Estimated by a model fitted to DFT

Q: What does ML-r²SCAN+rVV10 give for P-3m1 Ag2F (10-10) on top of F-43m ZnTe (110) (remark: this method failed a lab check: work of separation)?
A: The interface separation energy is 0.77 J m⁻².

Q: What does ML-r²SCAN+rVV10 give for Pm-3m MgAg (111) on top of R-3m Y2C (0001)?
A: The interface separation energy is 2.05 J m⁻².

Q: What does ML-r²SCAN+rVV10 give for P63/mmc Nb2AlC (10-10) on top of R-3m CuRhO2 (10-14) (remark: this method failed a lab check: work of separation)?
A: The interface separation energy is 3.6 J m⁻².

Q: What does ML-r²SCAN+rVV10 give for Fd-3m YPt2 (100) on top of I41md NbAs (001)?
A: The interface separation energy is 3.51 J m⁻².

Task: estimate the ML-r²SCAN+rVV10 result for P63/mmc Ti3AlC2 (0001) on top of Cmc21 MoP2 (010).
Answer: interface separation energy 3.54 J m⁻²

Task: estimate the ML-r²SCAN+rVV10 result for the Sr (001)–GaN (10−10) (wurtzite type) interface (remark: this method failed its lab check).
Answer: work of interfacial separation per unit area 1.58 J m⁻²

Q: What does ML-r²SCAN+rVV10 give for Pm-3m HoTl (100) on top of Pm-3m LaMg (100)?
A: The interface separation energy is 2.04 J m⁻².

Q: What does ML-r²SCAN+rVV10 give for P6/mmm HfB2 (0001) on top of I4/mmm TaNi2 (001)?
A: The interface separation energy is 5.47 J m⁻².